Estimates for ideal, clean interfaces

crystal & method & remark & work of separation W$_{sep}$ [J/m2] \\
\hline
aluminum (110) on top of V$_{3}$B$_{2}$ (100) & surrogate r2SCAN+rVV10 & - & 4.08 \\
yttrium hexaboride (111) on top of silica (101) [P4$_{1}$2$_{1}$2] & surrogate r2SCAN+rVV10 & this method failed a lab check: work of separation & 2.2 \\
lithium (110) on top of chromium tetraboride (100) & surrogate r2SCAN+rVV10 & - & 3.62 \\
ytterbium (110) on top of hexagonal molybdenum ditelluride (0001) & surrogate r2SCAN+rVV10 & this method failed a lab check: work of separation & 0.99 \\
lead fluoride (110) on top of cubic copper(I) iodide (110) & surrogate r2SCAN+rVV10 & - & 0.42 \\
titanium aluminide (101)–diniobium carbide (01−12) interface & surrogate r2SCAN+rVV10 & this method has passed no lab check, and failed one on pairs that react & 3.31 \\
Li$_{2}$PdO$_{2}$ (011) on top of CuBS$_{2}$ (103) & surrogate r2SCAN+rVV10 & - & 0.78 \\
nickel (111) on top of bismuth dioxide (11-1) & surrogate r2SCAN+rVV10 & this method failed a lab check: work of separation & 2.31 \\
Fm-3m ScB12(110) on I4/m Zr5Te4(100) & surrogate r2SCAN+rVV10 & - & 1.29 \\
Fm-3m LuS(100) on Fm-3m LiCl(100) & surrogate r2SCAN+rVV10 & this method failed a lab check: work of separation & 0.82 \\
P4/mmm MnPt(101) on P4/nmm BiOCl(001) & surrogate r2SCAN+rVV10 & this method failed a lab check: work of separation & 0.43 \\
Pd$_{7}$Se$_{2}$ (100) on top of rubidium sulfide (111) & surrogate r2SCAN+rVV10 & this method failed a lab check: work of separation & 0.76 \\